Machine-learning estimates, not calculations

Compound & Space group & System & Theory & Result \\
\hline
α-Al2O3 & R-3c & W on Al's site next to interstitial K & ML-HSE06 hybrid DFT & pairing energy (> 0 is attractive) for p-type limit, E$_F$ = E$_v$ -1.01 eV \\
ZnTe & F-43m & In on Zn's site next to interstitial N & surrogate HSE06 hybrid DFT & pairing energy (> 0 is attractive) for p-type limit, E$_F$ = E$_v$ 0.04 eV \\
diamond cubic Si & Fd-3m & B on Si's site next to S on Si's site & ML-predicted HSE06 hybrid DFT & pairing energy (> 0 is attractive) for (B$_{Si}$–S$_{Si}$)[+] formed from B$_{Si}$[-] + S$_{Si}$[2+] 0.8 eV \\
o-hafnium oxide & Pca2$_1$ & nearest-neighbor Ta$_{Hf}$–Mo$_{Hf}$ pair & surrogate HSE06 hybrid DFT & pairing energy (> 0 is attractive) for (Mo$_{Hf}$–Ta$_{Hf}$)[4-] formed from Mo$_{Hf}$[3-] + Ta$_{Hf}$[-] 0.23 eV \\